Machine-learning estimates, not calculations

Task: estimate the surrogate r2SCAN+rVV10 result for fcc Pd(100) with a B2 TbMg(111) overlayer.
Answer: work of separation 4.09 J/m²

Task: estimate the surrogate r2SCAN+rVV10 result for tetragonal HgCdTe2(001) [zincblende (100)] with a hexagonal ScB2(0001) overlayer (remark: this method failed a lab check: work of separation).
Answer: work of separation 2.17 J/m²

Task: estimate the surrogate r2SCAN+rVV10 result for orthorhombic Ca2SnO4(101) with a hexagonal Pr(0001) overlayer (remark: this method failed a lab check: work of separation).
Answer: work of separation 1.82 J/m²

Task: estimate the surrogate r2SCAN+rVV10 result for monoclinic BiO2(111) with a rhombohedral As(0001) overlayer (remark: this method failed a lab check: work of separation).
Answer: work of separation 1.56 J/m²

Task: estimate the surrogate r2SCAN+rVV10 result for cubic LaRu2(100) with an orthorhombic Ru5Si3(110) overlayer.
Answer: work of separation 3.88 J/m²

Task: estimate the surrogate r2SCAN+rVV10 result for monoclinic HfSe3(001) with a MAX-phase Zr2InN(10-10) overlayer (remark: this method failed a lab check: work of separation).
Answer: work of separation 1.45 J/m²

Task: estimate the surrogate r2SCAN+rVV10 result for tetragonal NiSi3P4(100) with an orthorhombic ZnSiN2(010) overlayer.
Answer: work of separation 1.57 J/m²

Task: estimate the surrogate r2SCAN+rVV10 result for hexagonal TlInS2(0001) with a kagome CoSn(0001) overlayer (remark: this method failed a lab check: work of separation).
Answer: work of separation 0.83 J/m²

Q: What does surrogate r2SCAN+rVV10 give for NiAl(110) on In2O3(0001) (corundum structure) (remark: this method failed a lab check: a work of adhesion's change between two substrates)?
A: The work of separation is 2.1 J/m².

Q: What does surrogate r2SCAN+rVV10 give for tetragonal ZrO2(100) with a cubic PbTe(110) overlayer?
A: The work of separation is 0.64 J/m².

Q: What does surrogate r2SCAN+rVV10 give for trigonal MgI2(01-11) with an α-Pt2Si(100) overlayer (remark: this method failed a lab check: work of separation)?
A: The work of separation is 0.73 J/m².

Task: estimate the surrogate r2SCAN+rVV10 result for hexagonal Nd(0001) with a cubic LaMg2(111) overlayer.
Answer: work of separation 1.71 J/m²